| crystal | method | remark | static dielectric constant ε_0 |
|---|---|---|---|
| amorphous Se-Zr (37 at.% Zr, balance Se) | ML-r²SCAN | a learned potential made the glass | 21.6 |
| amorphous AlLaZrON (22.7 at.% Al, 9.6 at.% La, 7.6 at.% Zr, 53.6 at.% O and 6.6 at.% N) | ML-r²SCAN | a learned potential made the glass | 16.0 |
| amorphous Ge33In13Se54 | ML-r²SCAN | a learned potential made the glass | 20.7 |
| amorphous gallium tin tellurium oxide (Ga₀.₄₇Sn₀.₃₆Te₀.₁₇O₁.₇₆₅) | ML-r²SCAN | a learned potential made the glass | 13.5 |
| amorphous magnesium barium boron silicon oxide (Mg₀.₃₉Ba₀.₃₆B₀.₁₈Si₀.₀₇O₁.₁₆) | ML-r²SCAN | a learned potential made the glass | 11.6 |
| amorphous Ge42In40Si18 oxide | ML-r²SCAN | a learned potential made the glass | 9.9 |
| amorphous Ge-Si-Te-Se (20 at.% Si, 13 at.% Te and 10 at.% Se, balance Ge) | ML-r²SCAN | a learned potential made the glass | 19.8 |
| amorphous Cu48Ti27Zr25 oxide | ML-r²SCAN | a learned potential made the glass | 21.4 |
| amorphous zirconium titanium barium oxide (Zr₀.₃₆Ti₀.₃₅Ba₀.₂₉O₁.₇₁) | ML-r²SCAN | a learned potential made the glass | 18.8 |
| amorphous Ge23In14Se63 | ML-r²SCAN | a learned potential made the glass | 12.3 |
| amorphous SiPON (37.5 at.% Si, 1.2 at.% P, 28.2 at.% O and 33.1 at.% N) | ML-r²SCAN | a learned potential made the glass | 6.41 |
| amorphous titanium barium oxide (Ti₀.₆₈Ba₀.₃₂O₁.₆₈) | ML-r²SCAN | a learned potential made the glass | 20.0 |
| amorphous zirconium tantalum magnesium hafnium oxide (Zr₀.₄₇Ta₀.₃₁Mg₀.₁₇Hf₀.₀₅O₁.₉₈₅) | ML-r²SCAN | a learned potential made the glass | 20.5 |
| amorphous boron phosphorus aluminum oxide (B₀.₅₆P₀.₃₅Al₀.₀₉O₁.₈₅) | ML-r²SCAN | a learned potential made the glass | 4.11 |
| amorphous TiZrON (23.3 at.% Ti, 14.3 at.% Zr, 36.8 at.% O and 25.6 at.% N) | ML-r²SCAN | a learned potential made the glass | 33.2 |
| amorphous Si71B24Sr5 oxide | ML-r²SCAN | a learned potential made the glass | 4.25 |
| amorphous Se-Hf-Ti (29 at.% Hf and 23 at.% Ti, balance Se) | ML-r²SCAN | a learned potential made the glass | 19.1 |
| amorphous Se-Sb-As (34 at.% Sb and 29 at.% As, balance Se) | ML-r²SCAN | a learned potential made the glass | 25.1 |
| amorphous As36Ag27S37 | ML-r²SCAN | a learned potential made the glass | 18.6 |
| amorphous Se-Ge-In (32 at.% Ge and 30 at.% In, balance Se) | ML-r²SCAN | a learned potential made the glass | 26.4 |
| amorphous titanium bismuth oxide (Ti₀.₈₄Bi₀.₁₆O₁.₉₂) | ML-r²SCAN | a learned potential made the glass | 33.0 |
| amorphous Se-Zr-Te (37 at.% Zr and 21 at.% Te, balance Se) | ML-r²SCAN | a learned potential made the glass | 22.2 |
| amorphous SiTaAlON (21.6 at.% Si, 11.2 at.% Ta, 5.8 at.% Al, 24.6 at.% O and 36.9 at.% N) | ML-r²SCAN | a learned potential made the glass | 11.5 |
| amorphous indium zinc gallium tin oxide (In₀.₄₆Zn₀.₂₈Ga₀.₂₁Sn₀.₀₅O₁.₃₈₅) | ML-r²SCAN | a learned potential made the glass | 14.5 |
| amorphous Se-In-Ge-Te (21 at.% In, 12 at.% Ge and 11 at.% Te, balance Se) | ML-r²SCAN | a learned potential made the glass | 15.9 |
| amorphous Ge34Sb24S42 | ML-r²SCAN | a learned potential made the glass | 21.1 |
| amorphous Si42H58 at 1.706 g/cm³ | ML-r²SCAN | a learned potential made the glass | 7.05 |
| amorphous Si₀.₇₆₅C₀.₀₆₁N₀.₁₇₃:H (2 at.% H, density 2.392 g/cm³) | ML-r²SCAN | a learned potential made the glass | 15.8 |
| amorphous Co45Al43Hf12 oxide | ML-r²SCAN | a learned potential made the glass | 12.3 |
| amorphous Ta-S-Se (33 at.% S and 30 at.% Se, balance Ta) | ML-r²SCAN | a learned potential made the glass | 16.6 |
| amorphous silicon aluminum boron oxide (Si₀.₄₇Al₀.₃₅B₀.₁₈O₁.₇₃₅) | ML-r²SCAN | a learned potential made the glass | 4.80 |
| amorphous Ga52Zn40Mg8 oxide | ML-r²SCAN | a learned potential made the glass | 11.7 |